Estimated by a model fitted to DFT

compound & theory & remark & result \\
\hline
P4/mbm Mo3B2(110) on P21/m NbSe3(001) & ML-r2SCAN+rVV10 & - & work per unit area to separate the interface into two free surfaces 3.04 J/m^2 \\
film of hexagonal La(0001) on cubic LaSb(100) & ML-r2SCAN+rVV10 & - & work per unit area to separate the interface into two free surfaces 1.47 J/m^2 \\
film of trigonal Sb$_{2}$Te(0001) on trigonal Sm$_{2}$O$_{2}$S(0001) & ML-r2SCAN+rVV10 & this method failed a lab check: work of separation & work per unit area to separate the interface into two free surfaces 0.4 J/m^2 \\
CuAu(101) bonded to TaSi$_{2}$(10−11) & ML-r2SCAN+rVV10 & this method has passed no lab check, and failed one on pairs that react & reversible work per unit area to separate the interface into two free surfaces 2.75 J/m^2 \\
Pnma SrRuO3(010) on P4/nmm HfSiS(001) & ML-r2SCAN+rVV10 & - & work per unit area to separate the interface into two free surfaces 0.74 J/m^2 \\
film of cubic NdPt$_{2}$(110) on rhombohedral Sb(0001) & ML-r2SCAN+rVV10 & - & work per unit area to separate the interface into two free surfaces 1.65 J/m^2 \\
film of hexagonal AuSn(10-11) on hexagonal Pt$_{2}$Ge(10-10) & ML-r2SCAN+rVV10 & - & work per unit area to separate the interface into two free surfaces 2.23 J/m^2 \\
film of cubic LaBi(100) on SiO$_{2}$(100) (I-42d) & ML-r2SCAN+rVV10 & this method failed a lab check: work of separation & work per unit area to separate the interface into two free surfaces 1.74 J/m^2 \\